| compound | symmetry | case | theory | remark | result |
|---|---|---|---|---|---|
| CsRb3CaY3Br6Cl6 | P4mm | - | ML-DFT-HSE06 | - | estimated VBM–CBM gap 0.2 eV |
| C10H5F4CoO2 | P-3m1 | - | ML-r²SCAN+rVV10 | - | electron band mass 5 mₑ |
| PrMg6Si2 | P4/mmm | - | ML-DFT-r2SCAN | - | B0 56 GPa |
| PbSnO3/KTa0.75Sb0.25O3 on KTa0.75Sb0.25O3(001) | - | - | an ML model of a dielectric-dependent hybrid + SOC | this method failed a lab check | band offset CBM(KTa0.75Sb0.25O3) − CBM(PbSnO3) 0.2 eV |
| InP0.375Sb0.625/In0.6875Al0.3125Sb on InP(110) | - | - | ML-HSE06 + SOC | this method failed a lab check | band offset CBM(In0.6875Al0.3125Sb) − CBM(InP0.375Sb0.625) 0.3 eV |
| SrGeWO6(11-20) | P312 | from the bulk band edges | ML-DFT-HSE06 | - | E_vac − E_VBM 8.8 eV |
| BaHf2V4S8 | P6322 | - | ML-GW (G₀W₀@r²SCAN) | - | estimated VBM–CBM gap 1.0 eV |
| Ce3Al4Zn6(10-12) | P-3m1 | - | ML-DFT-r2SCAN | - | surface energy 1.2 J/m2 |
| melt-quenched amorphous Sb20Te7Se73 | - | - | ML-r²SCAN+rVV10 | a learned potential made the glass | density ρ 4.9 g/cc |
| NpGe3 | Pm-3m | - | ML-DFT-r2SCAN | - | plasma frequency 5.0 eV |
| Mg4Ta2O9 | P-3c1 | - | ML-DFT-r2SCAN | - | clamped-ion permittivity ε∞ computed with the r2SCAN functional 3.6 |
| Sc3Nb/a-HfO2 stack | - | - | ML-DFT-r2SCAN | a learned potential made the glass | unrelaxed W_sep 4.1 J/m2 |
| SrBi2Se4 | Cmcm | - | ML-DFT-HSE06 | - | estimated VBM–CBM gap 1.2 eV |
| MgCdLa2O2F6 | Cm | - | ML-r²SCAN, quasi-harmonic to first order | - | average linear CTE at room temperature (r2SCAN) 15 ×10⁻⁶ K⁻¹ |
| LaSmGa2As4O16 | P-1 | - | ML-r²SCAN+rVV10 | - | B0 109 GPa |
| La3Ti11(001) | Fmmm | - | ML-r²SCAN+rVV10 | - | surface energy 1.3 J/m2 |
| FeMgAl2 | Cmmm | neutral Fe vacancy, in the iron-rich limit | ML-DFT-r2SCAN | - | ΔEf 1.2 eV |
| LiRbTiF6(10-10) | P321 | - | ML-DFT-r2SCAN | - | surface energy 0.2 J/m2 |
| SiO2 | R-3 | Si vacancy | ML-DD-RSH-CAM | further charges may be stable | (0/-) charge transition level above the VBM 5.4 eV |
| orthorhombic CaF2(101) | - | - | ML-DFT-r2SCAN | - | surface energy 0.7 J/m2 |
| Sr12Zn6In | Im-3 | - | ML-DFT-r2SCAN | - | G-modulus 11 GPa |
| a-Nb2O5/1L WSe2 interface | - | - | ML-r²SCAN with hybrid band edges | a learned potential made the glass; this method failed a lab check | conduction band offset (barrier for electrons) -0.5 eV |
| In0.9375Ga0.0625P/Si0.125Ge0.875 interface on a (001) Al0.3125Ga0.6875As substrate | - | - | ML-HSE06 + SOC | this method failed a lab check | band offset CBM(Si0.125Ge0.875) − CBM(In0.9375Ga0.0625P) 0.1 eV |
| Ta4Zn2Si2Ge3O22 | R-3 | - | ML-DFT-r2SCAN | - | B0 221 GPa |
| KLaTe2 | R-3m | H in an interstitial position, in the growth limit that most favours this defect | ML-r²SCAN+rVV10 with HSE06 band edges | further charges may be stable | formation energy with the Fermi level at midgap 1.8 eV |
| Ag2BeGeSe4 | I-42m | neutral Ag vacancy, in the silver-rich limit | ML-r²SCAN+rVV10 | - | ΔEf 0.2 eV |
| Co2Y(01-13) | P-3m1 | - | ML-DFT-r2SCAN | - | vacuum work function 3.3 eV |
| Y2RuIrGa(010) | Imm2 | - | ML-DFT-r2SCAN | - | surface energy 1.3 J/m2 |
| BiAlIrO6 | P-31c | - | ML-PBEsol+U | - | optical permittivity ε_opt 15 |
| TlSbF6 | R-3 | - | ML-DD-RSH-CAM with spin-orbit coupling | - | estimated VBM–CBM gap 8.2 eV |
| Ti3Pt5 on ZnSe(110) | - | - | ML-r²SCAN with HSE06 band edges | this method failed a lab check | barrier height ΦBn 0.8 eV |
| Bi in Co at 900 K | - | - | ML-DFT-r2SCAN | - | free energy of grain boundary segregation -1.0 eV |